Surrogate-model predictions

ML-estimated r2SCAN+rVV10 gives β-Mo₂N(001) on top of hexagonal Sc₂O₂S(0001) (remark: this method failed a lab check: work of separation) an interfacial work of separation of 1.9 J/m^2.
ML-estimated r2SCAN+rVV10 predicts that B20 PdGa(100) on top of cubic LaRh₂(100) has an interfacial work of separation of 2.89 J/m^2.
ML-estimated r2SCAN+rVV10 predicts that body-centered tetragonal In(110) on top of orthorhombic InGaN₂(110) [wurtzite (10-10)] (remark: this method failed a lab check: work of separation) has an interfacial work of separation of 1.47 J/m^2.
ML-estimated r2SCAN+rVV10 predicts that CsCl-type YbIn(111) on top of fcc Cu(111) has an interfacial work of separation of 2.6 J/m^2.
ML-estimated r2SCAN+rVV10 gives tetragonal FePt(101) on top of hexagonal Si₃N₄(101̄0) (remark: this method failed a lab check: work of separation) an interfacial work of separation of 2.11 J/m^2.
ML-estimated r2SCAN+rVV10 predicts that rhombohedral Ni₃S₂(101̄1) on top of cubic PtP₂(100) (remark: this method failed a lab check: work of separation) has an interfacial work of separation of 1.95 J/m^2.
ML-estimated r2SCAN+rVV10 gives tetragonal CoPt(001) on top of orthorhombic ZrSi(010) an interfacial work of separation of 5.52 J/m^2.
ML-estimated r2SCAN+rVV10 predicts that CrB-type TaB(001) on top of tetragonal GeO₂(100) (remark: this method failed a lab check: work of separation) has an interfacial work of separation of 2.67 J/m^2.
ML-estimated r2SCAN+rVV10 gives Fm-3m PtIn2(110) on Pm-3m NiAl(110) an interfacial work of separation of 2.28 J/m^2.
ML-estimated r2SCAN+rVV10 predicts that Cmcm ZrGe2(010) on P-4m2 InGaSb2(100) [zincblende (110)] (remark: this method failed a lab check: work of separation) has an interfacial work of separation of 1.32 J/m^2.
ML-estimated r2SCAN+rVV10 gives Fm-3m CsF(110) on P63mc AlN(10-10) an interfacial work of separation of 1.12 J/m^2.
ML-estimated r2SCAN+rVV10 gives cubic LaTe(100) on top of fcc Au(100) an interfacial work of separation of 1.87 J/m^2.